{"formula": "glassy Si34Zr6O19.8N40.2", "xc": "ML-r²SCAN+rVV10", "remark": "a learned potential made the glass", "formation energy [eV/atom]": -1.71}
{"formula": "amorphous Co48B41Si11", "xc": "ML-r2SCAN", "remark": "a learned potential made the glass", "formation energy [eV/atom]": -0.09}
{"formula": "glassy Si31Zr5B2.7O31.9N29.4", "xc": "ML-r²SCAN+rVV10", "remark": "a learned potential made the glass", "formation energy [eV/atom]": -2.01}
{"formula": "glassy (Ti0.39Zr0.38Si0.23)O2", "xc": "ML-r²SCAN+rVV10", "remark": "a learned potential made the glass", "formation energy [eV/atom]": -3.34}
{"formula": "glassy lead phosphorus titanium oxide (Pb0.67P0.2Ti0.13O1.43)", "xc": "ML-r²SCAN+rVV10", "remark": "a learned potential made the glass", "formation energy [eV/atom]": -1.97}
{"formula": "glassy Se-Te-Ag (22 at.% Te and 8 at.% Ag, balance Se)", "xc": "ML-r²SCAN+rVV10", "remark": "a learned potential made the glass", "formation energy [eV/atom]": 0.09}
{"formula": "glassy SiN0.124 (ρ = 2.289 g/cm³)", "xc": "ML-r²SCAN+rVV10", "remark": "a learned potential made the glass", "formation energy [eV/atom]": 0.09}
{"formula": "glassy zirconium gallium lanthanum oxide (Zr0.69Ga0.19La0.12O1.845)", "xc": "ML-r²SCAN+rVV10", "remark": "a learned potential made the glass", "formation energy [eV/atom]": -3.42}
{"formula": "glassy Hf20.5Y18.9O43N17.6", "xc": "ML-r²SCAN+rVV10", "remark": "a learned potential made the glass", "formation energy [eV/atom]": -3.17}
{"formula": "amorphous Nb71Si17Zn9Ba3 oxide", "xc": "ML-r²SCAN+rVV10", "remark": "a learned potential made the glass", "formation energy [eV/atom]": -2.81}
{"formula": "glassy Ge-Se-S-Te (26 at.% Se, 13 at.% S and 8 at.% Te, balance Ge)", "xc": "ML-r²SCAN+rVV10", "remark": "a learned potential made the glass", "formation energy [eV/atom]": -0.07}
{"formula": "glassy Se-S-Ga-Si (31 at.% S, 21 at.% Ga and 10 at.% Si, balance Se)", "xc": "ML-r²SCAN+rVV10", "remark": "a learned potential made the glass", "formation energy [eV/atom]": -0.46}